Properties predicted by machine learning for real and hypothetical materials.

When Mo2ZnSi2 (P4/mbm, no. 127) is calculated with ML-DFT (PBEsol), the bulk modulus is 203 GPa. When Na7Sc2I8Br6Cl (P-1, no. 2) is calculated with ML-r2SCAN+rVV10, the bulk modulus is 15 GPa. When Ba4Sr4CrCoO4 (P2_1/m, no. 11) is calculated with ML-r2SCAN+U, the bulk modulus is 28 GPa. When Ba2SiB2O7 (P-42_1m, no. 113) is calculated with ML-r2SCAN meta-GGA, the bulk modulus is 128 GPa. We ran ML-r2SCAN meta-GGA on Hf4Hg (P21/m) and found that its bulk modulus is 113 GPa. When Ta6W2Mo (C2/m, no. 12) is calculated with ML-DFT (PBEsol), the bulk modulus is 236 GPa. When Cs3Tl3GeTe6As (I4_1/amd, no. 141) is calculated with ML-r2SCAN meta-GGA, the bulk modulus is 17 GPa. When RhZnSn (P4/nmm, no. 129) is calculated with ML-DFT (PBEsol), the bulk modulus is 129 GPa. We ran ML-r2SCAN meta-GGA on ZnInGeN3 (P3m1, no. 156) and found that its bulk modulus is 167 GPa. When Zn6Ag9SeS5 (Immm, no. 71) is calculated with ML-r2SCAN+rVV10, the bulk modulus is 70 GPa. We ran ML-r2SCAN+U on NiSc3O5F (P21) and found that its bulk modulus is 172 GPa. We ran ML-r2SCAN+U on Ra2Sc7PaCr8O34 (I4_122, no. 98) and found that its bulk modulus is 141 GPa. When Ti7Si9Ge2N24 (P6_3/m, no. 176) is calculated with ML-r2SCAN meta-GGA, the bulk modulus is 211 GPa. We ran ML-r2SCAN+U+rVV10 on K4SnI6 (Cccm, no. 66) and found that its bulk modulus is 14 GPa. We ran ML-r2SCAN meta-GGA on Ni5RhGa2 (P-4m2) and found that its bulk modulus is 206 GPa. When K2Ag2Te (Immm) is calculated with ML-r2SCAN meta-GGA, the bulk modulus is 24 GPa. We ran ML-r2SCAN meta-GGA on TiGe2O6 (Pbcn, no. 60) and found that its bulk modulus is 249 GPa. When Sr3Ca3RhPd2 (I-42m, no. 121) is calculated with ML-r2SCAN meta-GGA, the bulk modulus is 34 GPa. When Ba3Ni2GeSi3O15 (P-1, no. 2) is calculated with ML-r2SCAN meta-GGA, the bulk modulus is 90 GPa. When ordered HfPdCuGa0.5Al0.5 (P-1, no. 2) is calculated with ML-r2SCAN meta-GGA, the bulk modulus is 157 GPa. We ran ML-DFT-LDA on Ge9BiO5 (C2/c) and found that its bulk modulus is 49 GPa. We ran ML-r2SCAN meta-GGA on Y3ScPt (Cmcm, no. 63) and found that its bulk modulus is 57 GPa. We ran ML-r2SCAN meta-GGA on La2Pt3 (Cmcm, no. 63) and found that its bulk modulus is 102 GPa. When Cs7(CN)Cl6 (P1, no. 1) is calculated with ML-r2SCAN+rVV10, the bulk modulus is 17 GPa.